Crystal	Theory	Remark	Φ_Bn [eV]
1L SnS in contact with Hf(0001)	ML-r2SCAN+rVV10 with HSE06 band edges	this method failed a lab check	1.08
1L MoSSe (S side down) in contact with Y(0001)	ML-r2SCAN+rVV10 with HSE06 band edges	this method failed a lab check	0.57
1L GeSe in contact with Sn(100)	ML-r2SCAN+rVV10 with HSE06 band edges	this method failed a lab check	0.90
1L PtSe2 in contact with Al(111)	ML-r2SCAN+rVV10 with HSE06 band edges	this method failed a lab check	0.83
monolayer MoTe2 on AuAl2(111)	ML-r2SCAN+rVV10 with HSE06 band edges	this method failed a lab check	0.54
1L GaSe in contact with PdTe2	ML-r2SCAN+rVV10 with HSE06 band edges	this method failed a lab check	1.32
1L Sb2Te3 in contact with Re(0001)	ML-r2SCAN+rVV10 with HSE06 band edges	this method failed a lab check	-0.36
1L antimonene in contact with NbC(100)	ML-r2SCAN+rVV10 with HSE06 band edges	this method failed a lab check	0.43
monolayer BiOCl on Zr(0001)	ML-r2SCAN+rVV10 with HSE06 band edges	this method failed a lab check	0.60
1L HfS2 in contact with Pt3Sn(111)	ML-r2SCAN+rVV10 with HSE06 band edges	this method failed a lab check	0.44
monolayer PdSe2 on MoSi2(110)	ML-r2SCAN+rVV10 with HSE06 band edges	this method failed a lab check	0.83
monolayer SnO on NbS2	ML-r2SCAN+rVV10 with HSE06 band edges	this method failed a lab check	3.25
1L MoSSe (S side down) in contact with Fe(100)	ML-r2SCAN+rVV10 with HSE06 band edges	this method failed a lab check	0.54
monolayer HfSe2 on TiTe2	ML-r2SCAN+rVV10 with HSE06 band edges	this method failed a lab check	0.31
1L GeS in contact with Td-WTe2	ML-r2SCAN+rVV10 with HSE06 band edges	this method failed a lab check	1.58
1L PbI2 in contact with RuO2(110)	ML-r2SCAN+rVV10 with HSE06 band edges	this method failed a lab check	1.17